## RbCr2OsO6 (P1)
ML-r2SCAN+U results
modulus of rigidity (G): 35 GPa

## RbMg4Sb3 (P4/mmm), (103) surface
ML-r2SCAN results
surface energy per unit area: 0.4 J/m^2

## Au(111)/single-layer ZrS2 contact
ML-r2SCAN+rVV10 with HSE06 band edges results
remark: this method failed a lab check
n-SBH: 0.3 eV

## HoAgOS (P4/nmm)
ML-r2SCAN results
high-frequency dielectric constant: 6.3